Calculated results with some random noise added

At the approximate DFT-HSE06 level, the Si-Al pair (Si_Hf–Al_Hf) in HfZrO4 (Pc, no. 7) (an ordered alloy) (remark: the host may rearrange around Al_Hf–Si_Hf(+2); the host may rearrange around Al_Hf(+1)) shows an E_bind (Fermi level at the host's own trapped hole's level, positive if bound) of 0.52 eV.
According to approximate DFT-HSE06, B on Si's site next to Mg on Si's site in β-Si3N4 (P63/m) has an E_bind ((B_Si-Mg_Si)[−2] formed from B_Si[−1] + Mg_Si[−1], positive if bound) of 0.65 eV.
According to approximate DFT-HSE06, B on Si's site next to C on O's site in α-quartz SiO2 (P3221) has an E_bind ((B_Si-C_O)[+1] formed from B_Si[−1] + C_O[+2], positive if bound) of 5.16 eV.
According to approximate DFT-r2SCAN, Sn hopping between interstitial positions in wurtzite ZnO (P63mc, no. 186) (+4 charge state) (remark: r2SCAN's barrier changed by +0.32 eV from the smaller supercell to the larger, so it may not be converged in the cell's size; In r2SCAN another form that isn't compact lies up to 0.3 eV below the one that the barrier counts from) has a ΔEm for migration in the (0 0 1) plane of 0.9 eV.
According to approximate DFT-HSE06, the vacancy-N pair (V_Y–N_O) in bixbyite Y2O3 has an E_bind ((N_O-V_Y)[+4] formed from N_O[+4] + V_Y[0], positive if bound) of 4.78 eV.
According to approximate DFT-HSE06, the Si-N pair (Si_Hf–N_O) in HfO2 (Pca21, no. 29) (remark: N_O–Si_Hf(+5) has rearranged away from the named sites; N_O–Si_Hf(+5) may not be converged; the host may rearrange around N_O(+7); N_O(+7) may not be converged) has an E_bind (Fermi level at the host's own trapped hole's level, positive if bound) of 2.51 eV.
At the approximate DFT-r2SCAN level, migration of the P_As–V_As pair in zinc-blende BAs (F-43m, no. 216) (+1 charge state) (remark: r2SCAN's barrier changed by +0.53 eV from the smaller supercell to the larger, so it may not be converged in the cell's size; The final single points moved r2SCAN's barrier by -0.16 eV, so it depends on the k-points, or on which electronic state a run finds; In r2SCAN the search met a form with two or more host atoms on other elements' sites, 4.3 eV under the path's top; In r2SCAN a state with 2 unpaired electrons is lower at the lowest form or the saddle, and no path was calculated in it) shows a migration energy (Em) for three-dimensional transport of 5.84 eV.
According to approximate DFT-HSE06, the F-P pair (F_i–P_Ge) in zinc-blende SiGe (an ordered alloy) (remark: F_i(+1) can rearrange into a lower defect; F_i can rearrange into a lower defect) has an E_bind (Fermi level at the valence band maximum, positive if bound) of -0.24 eV.
According to approximate DFT-HSE06, the B-B pair (B_Si–B_Si) in Si2N2O (Cmc21, no. 36) has an E_bind (Fermi level in the middle of the gap, positive if bound) of -0.84 eV.
At the approximate DFT-r2SCAN level, Ag hopping between interstitial positions in wurtzite BeO (P63mc, no. 186) (+1 charge state) (remark: In r2SCAN a form with the displaced host atom further from the guest, or the host further rearranged, lies up to 0.2 eV below the lowest compact form) shows a ΔEm for migration in the (0 0 1) plane of 0.92 eV.
According to approximate DFT-r2SCAN, vanadium migration by the interstitial mechanism in SnO (P4/nmm) (tetragonal, charge +3) (remark: The search reached its limit of time before it had tried every likely hop, so a lower path is likelier than usual; r2SCAN's barrier changed by +0.93 eV from the smaller supercell to the larger, so it may not be converged in the cell's size; The lowest form's or the saddle's largest moves, in the smaller cell and then in HSE06, add up to over 0.8 Å, so HSE06's value is less sure) has a ΔEm for migration in the (0 0 1) plane of 1.73 eV.
At the approximate DFT-HSE06 level, the Nb-Mg pair (Nb_Ti–Mg_Ti) in tetragonal SrTiO3 (remark: sensitive to the host's soft mode; the perfect host can distort, which the reference lacks) shows an E_bind ((Mg_Ti-Nb_Ti)[−1] formed from Mg_Ti[−2] + Nb_Ti[+1], positive if bound) of 0.02 eV.
According to approximate DFT-HSE06, the Sc-Cd pair (Sc_Ga–Cd_Ga) in wurtzite GaN has an E_bind (neutral defects, positive if bound) of -0.3 eV.
At the approximate DFT-HSE06 level, O on C's site next to P on C's site in C (Fd-3m) shows an E_bind ((O_C-P_C)[0] formed from O_C[−1] + P_C[+1], positive if bound) of 3.38 eV.
According to approximate DFT-HSE06, N on O's site next to interstitial F in monoclinic ZrO2 (P21/c) (remark: N_O–F_i(+3) can rearrange into a lower defect; the host may rearrange around N_O–F_i(+3); N_O–F_i can rearrange into a lower defect; F_i can rearrange into a lower defect) has an E_bind ((N_O-F_i)[+3] formed from N_O[+4] + F_i[−1], positive if bound) of 2.51 eV.
According to approximate DFT-r2SCAN, In hopping between interstitial positions in rhombohedral YOF (R-3m, no. 166) (+3 charge state) (remark: r2SCAN's barrier changed by +0.36 eV from the smaller supercell to the larger, so it may not be converged in the cell's size; In r2SCAN the search met a form with two or more host atoms on other elements' sites, 3.2 eV under the path's top; The lowest form's or the saddle's largest moves, in the smaller cell and then in HSE06, add up to over 0.8 Å, so HSE06's value is less sure) has a ΔEm for migration in the (0 0 1) plane of 3.7 eV.
At the approximate DFT-HSE06 level, F on O's site next to Ga on Al's site in α-Al2O3 (R-3c) shows an E_bind ((F_O-Ga_Al)[+1] formed from F_O[+1] + Ga_Al[0], positive if bound) of 0.06 eV.
According to approximate DFT-HSE06, the O-P pair (O_i–P_Ge) in Ge-I has an E_bind (Fermi level at the valence band maximum, positive if bound) of 0.88 eV.
According to approximate DFT-HSE06, C on O's site next to Fe on Ga's site in beta-Ga2O3 (C2/m) has a (+3/+1) transition level above the valence band of 2.27 eV.
At the approximate DFT-HSE06 level, Ge on Al's site next to a vacancy of N in wurtzite AlN (P63mc) shows an E_bind (neutral defects, positive if bound) of 3.2 eV.
At the approximate DFT-HSE06 level, migration of the O_N–V_N pair in hexagonal BN (P63/mmc, no. 194) (+2 charge state) (remark: The guest and the vacancy have formal charges of one sign, so they may repel, and be kept together only by the definition; At the highest saddle the closed shell isn't the lowest electronic state) shows a ΔEm for migration in the (0 0 1) plane of 6.33 eV.
According to approximate DFT-HSE06, a vacancy of Al next to a vacancy of As in zinc-blende AlAs (F-43m) (remark: v_Al can rearrange into a lower defect) has an E_bind (neutral defects, positive if bound) of 3.22 eV.
At the approximate DFT-r2SCAN level, Hf hopping between interstitial positions in bixbyite In2O3 (Ia-3, no. 206) (+4 charge state) (remark: In r2SCAN a form with the displaced host atom further from the guest, or the host further rearranged, lies up to 0.9 eV below the lowest compact form) shows a migration energy (Em) for three-dimensional transport of 1.09 eV.
At the approximate DFT-HSE06 level, the Te-S pair (Te_P–S_P) in zinc-blende GaP shows an E_bind (Fermi level at the valence band maximum, positive if bound) of -0.68 eV.
According to approximate DFT-HSE06, Na on Ca's site next to O on F's site in CaF2 (Fm-3m) (remark: the host may rearrange around Na_Ca–O_F(0)) has a (0/−1) acceptor level above the valence band of 3.11 eV.
At the approximate DFT-HSE06 level, the Be-Be pair (Be_Ga–Be_Ga) in cubic GaSb shows an E_bind (Fermi level at the conduction band minimum, positive if bound) of -0.4 eV.
At the approximate DFT-HSE06 level, the vacancy-O pair (V_C–O_C) in 4H-SiC (P63mc, no. 186) shows an E_bind (neutral defects, positive if bound) of 2.6 eV.
According to approximate DFT-HSE06, B hopping between interstitial positions in zinc-blende GaAs (F-43m, no. 216) (-1 charge state) has a migration energy (Em) for three-dimensional transport of 1.31 eV.
According to approximate DFT-r2SCAN, migration of the Pd_Cu–V_Cu pair in fcc Cu (Fm-3m, no. 225) has a migration energy (Em) for three-dimensional transport of 0.37 eV.
At the approximate DFT-HSE06 level, the H-Sn pair (H_i–Sn_Ga) in InGaZnO4 (P2/m, no. 10) (an ordered alloy) shows an E_bind (Fermi level at the conduction band minimum, positive if bound) of 0.03 eV.
At the approximate DFT-HSE06 level, Be hopping between interstitial positions in cuprite Cu2O (Pn-3m, no. 224) (+2 charge state) (remark: In r2SCAN a form with the displaced host atom further from the guest, or the host further rearranged, lies up to 0.1 eV below the lowest compact form; The lowest form's or the saddle's largest moves, in the smaller cell and then in HSE06, add up to over 0.8 Å, so HSE06's value is less sure) shows a migration energy (Em) for three-dimensional transport of 0.01 eV.
According to approximate DFT-r2SCAN, Be hopping between interstitial positions in bulk 2H-WS2 (P63/mmc, no. 194) (+2 charge state) has a ΔEm for migration in the (0 0 1) plane of 0.94 eV.